Properties predicted by machine learning for materials that may not exist (not calculations).

[ML-r²SCAN on a learned potential's paths] TaSn2 (Fddd), migration of the Sn interstitial, path: the easiest: diffusion barrier = 0.22 eV
[ML-r²SCAN on a learned potential's paths] SrGeSeO6 (P312), migration of the O interstitial, ion charge: -2, path: the easiest: diffusion barrier = 0.87 eV
[ML-HSE06 on a learned potential's paths] Na3ScNp2S6 (C2/m), Na diffusion via vacancies, ion charge: 1, path: the easiest: diffusion barrier = 0.78 eV
[ML-r²SCAN on a learned potential's paths] Bi4Ge5O14(BO3)F (Pm), F migration by the interstitial mechanism, charge: -1, path: the easiest: diffusion barrier = 0.64 eV
[ML-HSE06 on a learned potential's paths] RaSi4O9 (P-6c2), migration of the Ra interstitial, ion charge: 2, path: the easiest: diffusion barrier = 3.37 eV
[ML-HSE06 on a learned potential's paths] Al2Se3 (P4_2), migration of the Al interstitial, ion charge: 3, path: the easiest: diffusion barrier = 0.85 eV
[ML-HSE06 on a learned potential's paths] Cs2Ta(SbO)Cl5·2H2O (P2_1/c), Cs diffusion via vacancies, ion charge: 1, path: the easiest: diffusion barrier = 0.52 eV
[ML-r²SCAN+rVV10 on a learned potential's paths] Mn2Ti3O8 (C2/m), Mn migration by the vacancy mechanism, charge: 2, path: the easiest: diffusion barrier = 0.92 eV
[ML-HSE06 on a learned potential's paths] LiV4O10 (Pmn2_1), Li diffusion via vacancies, ion charge: 2, path: the easiest: diffusion barrier = 0.80 eV
[ML-HSE06 on a learned potential's paths] GaSiBiIrO7 (R-3), O diffusion via vacancies, ion charge: -2, path: the easiest: diffusion barrier = 1.29 eV
[ML-r²SCAN+rVV10 on a learned potential's paths] Sc4B (R-3m), Sc diffusion via vacancies, path: the easiest: diffusion barrier = 0.65 eV
[ML-r²SCAN on a learned potential's paths] Pr2O2S (P-3m1), O migration by the vacancy mechanism, charge: -2, path: the easiest: diffusion barrier = 1.08 eV